Approximate values from a learned model for real and hypothetical materials

crystal & space group & method & resistivity at 300 K [μΩ cm] \\
\hline
Zr3GaFePt & P4/mmm & ML-r²SCAN & 54 \\
CaZnC$_4$ & P6/mmm & ML-PBEsol & 11 \\
LiAg$_2$P$_2$ & I4/mmm & ML-r²SCAN & 15 \\
Sc$_2$Ni$_2$Pd & P4/mbm & ML-r²SCAN & 23 \\
CaBi$_2$P$_2$Rh$_6$ & P$\bar{6}$m2 & ML-r²SCAN & 42 \\
CuIr2O5 & Pmma & ML-PBEsol & 36 \\
Hf$_9$Ga$_2$Mo$_{12}$S$_{17}$ & P1 & ML-r²SCAN & 178 \\
Ti$_2$V$_2$C$_3$ & R$\bar{3}$m & ML-PBEsol & 20 \\
Li$_5$Y$_{12}$Zn$_8$Cu$_9$ & P$\bar{3}$ & ML-r²SCAN & 100 \\
Pt$_3$Te$_{22}$ & Cm & ML-r²SCAN & 95 \\
GdB & Cmcm & ML-r²SCAN & 37 \\
LaNiBN & P4/nmm & ML-r²SCAN & 27 \\
La14Zr7ReN23 & Cm & ML-PBEsol & 115 \\
Al4GaN2 & Cmcm & ML-r²SCAN & 22 \\
CaAlGe & P$\bar{6}$m2 & ML-r²SCAN & 56 \\
Ba$_5$Ge$_4$ & Cmce & ML-r²SCAN & 203 \\
Sc3Te4 & I-43d & ML-r²SCAN & 186 \\
V$_9$GaAs$_2$Se$_{18}$ & R3m & ML-PBEsol+SOC & 190 \\
Mg$_4$Zr$_6$Fe$_4$IrRh & P4/n & ML-PBEsol & 69 \\
LiNi & P4/mmm & ML-r²SCAN & 6 \\
SrAg$_{11}$ & I4$_1$/amd & ML-r²SCAN & 8 \\
Sc4MgZn5 & P4/mmm & ML-r²SCAN & 28 \\
Sc8ZrN6 & R-3 & ML-r²SCAN & 23 \\
Ti$_3$In & P6$_3$/mmc & ML-r²SCAN & 70 \\